Output of a DFT surrogate for known or invented materials (not simulated directly)

When Ti6Pt7Ga16 (Fm-3m) is calculated with ML-DFT (r2SCAN), the elastic tensor component C44 is 61.1 GPa.
We ran ML-DFT (r2SCAN) on Sc2BiS (P6_3/mmc) and found that its elastic tensor component C44 is 65.2 GPa.